Machine-learning estimates, not calculations

| Formula | Theory | Remark | Result |
|---|---|---|---|
| ScPt$_{3}$(110) deposited on CuTe(001) | surrogate r2SCAN+rVV10 | - | work of interfacial separation 1.83 J/m^2 |
| Au(111) deposited on Ti-terminated Ti$_{2}$AlC(0001) | surrogate r2SCAN+rVV10 | this method has passed no lab check, and failed one on pairs that react | work of separation (WoS) 4.29 J/m^2 |
| AlB$_{2}$(10$\bar{1}$1) deposited on LuMg(110) | surrogate r2SCAN+rVV10 | - | work of interfacial separation 2.74 J/m^2 |
| YB$_{4}$(100) deposited on TlInSe$_{2}$(100) | surrogate r2SCAN+rVV10 | this method failed a lab check: work of separation | work of interfacial separation 1.31 J/m^2 |
| Al(001) deposited on WO$_{2}$(111) | surrogate r2SCAN+rVV10 | this method has passed no lab check, and failed one on pairs that react | work of separation (WoS) 1.91 J/m^2 |
| Mg$_{2}$Sn(111) deposited on PbS(110) | surrogate r2SCAN+rVV10 | - | work of interfacial separation 0.79 J/m^2 |
| Pd(100) deposited on CaCl$_{2}$(010) | surrogate r2SCAN+rVV10 | this method failed a lab check: work of separation | work of interfacial separation 0.77 J/m^2 |
| YPt$_{2}$(111) deposited on PaAs$_{2}$(001) | surrogate r2SCAN+rVV10 | - | work of interfacial separation 2.28 J/m^2 |
| NdCd(100) deposited on NiS(11$\bar{2}$0) | surrogate r2SCAN+rVV10 | - | work of interfacial separation 3.89 J/m^2 |
| Fd-3m Bi2Ir2O7(100) on C2/m NbTe2(10-1) | surrogate r2SCAN+rVV10 | - | work of interfacial separation 0.59 J/m^2 |
| AgMg(110) deposited on HfSi$_{2}$(101) | surrogate r2SCAN+rVV10 | this method has passed no lab check, and failed one on pairs that react | work of separation (WoS) 2.02 J/m^2 |
| Ta$_{3}$N$_{5}$(110) deposited on ZnGeP$_{2}$(100) | surrogate r2SCAN+rVV10 | - | work of interfacial separation 1.11 J/m^2 |